Predictions of a model fitted to DFT for real and hypothetical materials (not calculations).

ML-r²SCAN+U+rVV10 run on cubic CaSc₂O₄(100) slab (Fd-3m) finished: specific surface energy = 1.35 J/m^2
ML-r²SCAN run on orthorhombic RePtB₂(001) slab (Pnma) finished: specific surface energy = 2.01 J/m^2
ML-r²SCAN+rVV10 run on Al2OPb (Fm-3m), (331) surface finished: specific surface energy = 0.35 J/m^2
ML-r²SCAN run on Be3SiH2 (I-42d), (110) surface finished: specific surface energy = 0.72 J/m^2